Estimates for ideal, clean interfaces

According to estimated r²SCAN+rVV10, a Mg2Si(110)/Y3TaO7(100) junction has a work of separation of 1.47 J/m².
According to estimated r²SCAN+rVV10, Fd-3m YIr2(111) on Fm-3m K2O(111) (remark: this method failed a lab check: work of separation) has a work of separation of 1.58 J/m².
According to estimated r²SCAN+rVV10, a Ti5Te4(110)/Mo3B2(110) junction has a work of separation of 2.24 J/m².
At the estimated r²SCAN+rVV10 level, a Ni(110)/ferroelectric orthorhombic HfO2(110) junction (remark: this method failed a lab check: work of separation) shows a work of separation of 2.57 J/m².
According to estimated r²SCAN+rVV10, P4/nmm BiOBr(001) on F-43m HfPdSn(100) has a work of separation of 0.68 J/m².
At the estimated r²SCAN+rVV10 level, a Ga(010)/KCl(110) (rock salt type) stack (remark: this method failed a lab check: a work of adhesion's change between two substrates) shows a work of separation of 0.37 J/m².
At the estimated r²SCAN+rVV10 level, Fm-3m LaS(100) on Fd-3m Si(110) (remark: this method failed a lab check: work of separation) shows a work of separation of 1.8 J/m².
At the estimated r²SCAN+rVV10 level, a FeRh(110)/Zr5Al3C(10-11) junction shows a work of separation of 3.54 J/m².
According to estimated r²SCAN+rVV10, a Co2FeGa(100)/NbC(100) junction has a work of separation of 3.05 J/m².
According to estimated r²SCAN+rVV10, a Ca(111)/V3Sb(110) junction has a work of separation of 2.25 J/m².
According to estimated r²SCAN+rVV10, P-62m TaN(10-10) on Fm-3m ThP(100) has a work of separation of 2.64 J/m².
According to estimated r²SCAN+rVV10, Fm-3m Cs2TeBr6(111) on R-3m TlErS2(0001) has a work of separation of 0.19 J/m².